Ni3Si(100)/BaAu2P4(001) / ML-r2SCAN+rVV10 with HSE06 band edges (remark: this method failed a lab check) / hole barrier 0.4 eV
TiN(100)/Ag2SO4(011), lattice match 2 / ML-r2SCAN+rVV10 with HSE06 band edges (remark: this method failed a lab check) / hole barrier 2.6 eV
YMg(110)/ZnGeAs2(100) / ML-r2SCAN+rVV10 with HSE06 band edges (remark: this method failed a lab check) / hole barrier 0.5 eV
P6/mmm LaCu2(10-10) on Ia-3 Sc2O3(110), fit 2 / ML-r2SCAN+rVV10 with HSE06 band edges (remark: this method failed a lab check) / hole barrier 4.4 eV
PtGe(001)/MgAs4(101) / ML-r2SCAN+rVV10 with HSE06 band edges (remark: this method failed a lab check) / hole barrier 0.6 eV
Co2Si(001)/AlInAs2(100) [zincblende (110)] / ML-r2SCAN+rVV10 with HSE06 band edges (remark: this method failed a lab check) / hole barrier 0.9 eV
LuPd(100)/AlInN2(010) [wurtzite (10-10)], lattice match 3 / ML-r2SCAN+rVV10 with HSE06 band edges (remark: this method failed a lab check) / hole barrier 1.9 eV
HfN(100)/SrIn2O4(001) / ML-r2SCAN+rVV10 with HSE06 band edges (remark: this method failed a lab check) / hole barrier 3.7 eV
Ti3InN(100)/Sc2S3(001) / ML-r2SCAN+rVV10 with HSE06 band edges (remark: this method failed a lab check) / hole barrier 1.7 eV
Fm-3m Ir(111) on P4/nmm BiOF(001) / ML-r2SCAN+rVV10 with HSE06 band edges (remark: this method failed a lab check) / hole barrier 2.9 eV
Zr(0001)/InAs(100) / ML-r2SCAN+rVV10 with HSE06 band edges (remark: this method failed a lab check) / hole barrier 0.4 eV
P63/mmc AuSn(10-10) on Pnma CaSnO3(010) / ML-r2SCAN+rVV10 with HSE06 band edges (remark: this method failed a lab check) / hole barrier 3.2 eV